# Output of a DFT surrogate (not first-principles results)

ML-r2SCAN meta-GGA run on PdCo4 intermetallic (space group Immm, No. 71) finished: energy of formation = 0.0 eV per atom